Estimates for ideal, clean interfaces

estimated r2SCAN+rVV10 gives Ta3B2(100) on a CaGa2As2(11-20) substrate (remark: this method failed a lab check: work of separation) a work of separation of 2.67 J/m².
estimated r2SCAN+rVV10 gives Pt5Se4(001) on a discandium carbide (01-11) substrate a work of separation of 2.23 J/m².
estimated r2SCAN+rVV10 gives hafnium(0001) on a MgPd(110) substrate a work of separation of 3.2 J/m².
estimated r2SCAN+rVV10 predicts that Zr(0001) on RuB2(110) (ruthenium diboride structure) (remark: this method has passed no lab check, and failed one on pairs that react) has a work of separation of 5.11 J/m².
estimated r2SCAN+rVV10 gives zinc(0001) on a silver bromide (100) substrate (remark: this method failed a lab check: work of separation) a work of separation of 0.81 J/m².
estimated r2SCAN+rVV10 predicts that VIr3(111) on a gallium phosphide (110) substrate (remark: this method failed a lab check: work of separation) has a work of separation of 2.89 J/m².
estimated r2SCAN+rVV10 predicts that I41/amd Sn(101) on P4/mbm Nb3Si2(100) has a work of separation of 2.66 J/m².
estimated r2SCAN+rVV10 predicts that P-6m2 WN(0001) on C2/c Al2Ge2O7(110) (remark: this method failed a lab check: work of separation) has a work of separation of 2.06 J/m².
estimated r2SCAN+rVV10 predicts that Immm CsO(011) on R-3m CdCN2(11-20) has a work of separation of 0.32 J/m².
estimated r2SCAN+rVV10 gives P6/mmm AlB2(0001) on R3m InSe(0001) (remark: this method failed a lab check: work of separation) a work of separation of 0.35 J/m².
estimated r2SCAN+rVV10 predicts that samarium oxysulfide (01-11) on a cadmium diphosphide (100) substrate has a work of separation of 0.51 J/m².
estimated r2SCAN+rVV10 predicts that I4/m Ti4O5(101) on Pa-3 PtAs2(110) (remark: this method failed a lab check: work of separation) has a work of separation of 3.21 J/m².
estimated r2SCAN+rVV10 predicts that silicon(100) on a Bi2Te2Se(0001) substrate has a work of separation of 0.68 J/m².
estimated r2SCAN+rVV10 gives indium antimonide (111)A on an ilmenite-type calcium stannate (0001) substrate a work of separation of 0.73 J/m².
estimated r2SCAN+rVV10 gives tin disulfide (0001) on a cadmium diarsenide (100) substrate a work of separation of 0.48 J/m².
estimated r2SCAN+rVV10 predicts that yttrium monosilicide (111) on a hexagonal cadmium selenide (10-10) substrate (remark: this method failed a lab check: work of separation) has a work of separation of 0.97 J/m².
estimated r2SCAN+rVV10 gives Pd7Se4(100) on a trinickel boride (001) substrate a work of separation of 3.49 J/m².
estimated r2SCAN+rVV10 gives trivanadium silicide (110) on a tricalcium tungstate (10-1) substrate (remark: this method failed a lab check: work of separation) a work of separation of 2.56 J/m².
estimated r2SCAN+rVV10 gives I4/m Ga2Te5(100) on Cmc21 Cs2Se3(110) a work of separation of 0.53 J/m².
estimated r2SCAN+rVV10 gives strontium metaniobate (010) on a cubic zinc sulfide (110) substrate a work of separation of 0.56 J/m².
estimated r2SCAN+rVV10 gives Cu3Au(110) on a Ti3AlN(111) substrate a work of separation of 3.55 J/m².
estimated r2SCAN+rVV10 gives copper(110) on a barium germanate (001) substrate (remark: this method failed a lab check: work of separation) a work of separation of 0.85 J/m².
estimated r2SCAN+rVV10 predicts that tetragonal hafnium oxide (100) on a magnesium tungstate (110) substrate has a work of separation of 3.05 J/m².
estimated r2SCAN+rVV10 gives trinickel silicide (111) on a trinickel phosphide (101) substrate a work of separation of 3.83 J/m².
estimated r2SCAN+rVV10 gives CaAg(010) on a holmium(0001) substrate a work of separation of 1.54 J/m².
estimated r2SCAN+rVV10 gives aluminum(100) on a Cu2ZnGeTe4(100) substrate (remark: this method failed a lab check: work of separation) a work of separation of 0.95 J/m².
estimated r2SCAN+rVV10 gives I4/mmm NbPd3(112) on Pa-3 SrN2O6(111) (remark: this method failed a lab check: work of separation) a work of separation of 0.69 J/m².
estimated r2SCAN+rVV10 gives niobium-tin(110) on a hafnium nitride (100) substrate a work of separation of 3.27 J/m².
estimated r2SCAN+rVV10 gives Pt2B(10-10) on a niobium diselenide (0001) substrate a work of separation of 1.24 J/m².
estimated r2SCAN+rVV10 predicts that P-3m1 MgAl2C2(0001) on I-42d SiO2(101) has a work of separation of 1.38 J/m².
estimated r2SCAN+rVV10 gives copper(111) on a tin dioxide (110) (rutile structure) substrate (remark: this method failed a lab check: a work of adhesion's change between two substrates) a work of separation of 1.73 J/m².
estimated r2SCAN+rVV10 gives ditantalum silicide (101) on a sodium bromide (100) substrate (remark: this method failed a lab check: work of separation) a work of separation of 0.65 J/m².